Machine-learning estimates, not calculations

Task: estimate the ML-DFT-HSE06 result for V_{Si}–H_{i} in sinoite (Si2N2O) (remark: shallow levels aren't counted).
Answer: ε(1−/2−) − Ev 2.89 eV

Task: estimate the surrogate DFT-HSE06 result for As_{Sn}–Zr_{Sn} in rutile SnO2 [P42/mnm, #136] (remark: shallow levels aren't counted).
Answer: ε(1+/1−) − Ev 2.75 eV

Q: What does ML-predicted DFT-HSE06 give for Lu on Hf's site next to Te on O's site in monoclinic HfO2 [P21/c] (remark: shallow levels aren't counted)?
A: The ε(5+/3+) − Ev is 1.13 eV.

Task: estimate the ML-estimated DFT-HSE06 result for Cl on O's site next to Sb on Hf's site in HfSiO4 [I41/amd] (remark: shallow levels aren't counted).
Answer: ε(2+/0) − Ev 3.76 eV

Task: estimate the ML-DFT-HSE06 result for a vacancy of B next to interstitial Na in BN [F-43m] (remark: shallow levels aren't counted).
Answer: ε(1+/0) − Ev 0.69 eV

Q: What does surrogate DFT-HSE06 give for Mg_{Ti}–N_{i} in antiferrodistortive SrTiO3 (remark: shallow levels aren't counted)?
A: The ε(0/1−) − Ev is 1.63 eV.

Q: What does estimated DFT-HSE06 give for Te_{N}–V_{N} in β-Si3N4 (remark: shallow levels aren't counted)?
A: The ε(0/1−) − Ev is 4.38 eV.

Q: What does surrogate DFT-HSE06 give for Cl_{i}–Cr_{i} in A-type La2O3 (remark: shallow levels aren't counted)?
A: The ε(4+/3+) − Ev is 1.68 eV.

Q: What does ML-estimated DFT-HSE06 give for a complex of Si-site I and vanadium at an interstitial site in zincblende SiGe (an ordered alloy) (remark: shallow levels aren't counted)?
A: The ε(1+/0) − Ev is 0.58 eV.

Task: estimate the surrogate DFT-HSE06 result for Na on Al's site next to interstitial Cl in rhombohedral LaAlO3 [R-3c] (remark: shallow levels aren't counted).
Answer: ε(2−/3−) − Ev 3.58 eV

Task: estimate the estimated DFT-HSE06 result for N_{O}–Cu_{i} in HfZrO4 [Pc, #7] (an ordered alloy) (remark: shallow levels aren't counted).
Answer: ε(6+/5+) − Ev 0.77 eV

Q: What does surrogate DFT-HSE06 give for Si_{Al}–W_{Al} in sapphire (Al2O3) (remark: shallow levels aren't counted)?
A: The ε(4+/3+) − Ev is 2 eV.

Q: What does ML-DFT-HSE06 give for Ca_{Ga}–O_{As} in cubic GaAs (remark: shallow levels aren't counted)?
A: The ε(0/2−) − Ev is 1.26 eV.

Task: estimate the ML-predicted DFT-HSE06 result for Ag_{Zn}–Re_{Zn} in cubic ZnSe (remark: shallow levels aren't counted).
Answer: ε(2+/1+) − Ev 0.04 eV

Task: estimate the ML-DFT-HSE06 result for Sc_{W}–Sn_{W} in 2H-WSe2 [P63/mmc, #194] (remark: shallow levels aren't counted).
Answer: ε(0/1−) − Ev 0.34 eV

Q: What does surrogate DFT-HSE06 give for Sr on Zr's site next to W on Zr's site in monoclinic ZrO2 [P21/c] (remark: shallow levels aren't counted)?
A: The ε(3+/2+) − Ev is 0.27 eV.

Task: estimate the ML-predicted DFT-HSE06 result for Be on Al's site next to Ga on As's site in zinc-blende AlAs [F-43m] (remark: shallow levels aren't counted).
Answer: ε(1+/0) − Ev 0.01 eV

Task: estimate the ML-DFT-HSE06 result for F_{C}–Sb_{C} in 4H-SiC [P63mc, #186] (remark: shallow levels aren't counted).
Answer: ε(1+/0) − Ev 2.49 eV

Q: What does estimated DFT-HSE06 give for Mg_{Ga}–Cu_{i} in monoclinic Ga2O3 (remark: shallow levels aren't counted)?
A: The ε(2+/1+) − Ev is 0.27 eV.

Q: What does surrogate DFT-HSE06 give for Au on C's site next to Be on C's site in C [Fd-3m] (remark: shallow levels aren't counted)?
A: The ε(0/1−) − Ev is 2.4 eV.

Task: estimate the ML-estimated DFT-HSE06 result for a complex of In-site As and vanadium at an interstitial site in InGaZnO4 [P2/m, #10] (an ordered alloy) (remark: shallow levels aren't counted).
Answer: ε(5+/4+) − Ev 1.39 eV

Q: What does surrogate DFT-HSE06 give for Si_{O}–H_{i} in bixbyite In2O3 [Ia-3, #206] (remark: shallow levels aren't counted)?
A: The ε(3+/1+) − Ev is 1.83 eV.

Q: What does estimated DFT-HSE06 give for As_{N}–Zn_{Al} in wurtzite AlN (remark: shallow levels aren't counted)?
A: The ε(4+/3+) − Ev is 0.41 eV.

Task: estimate the ML-predicted DFT-HSE06 result for Be on Ga's site next to interstitial vanadium (V, which isn't a vacancy) in wurtzite GaN [P63mc] (remark: shallow levels aren't counted).
Answer: ε(2+/1+) − Ev 2.05 eV

Task: estimate the ML-estimated DFT-HSE06 result for Sn on Zn's site next to Te on O's site in wurtzite ZnO [P63mc] (remark: shallow levels aren't counted).
Answer: ε(2+/1+) − Ev 2.38 eV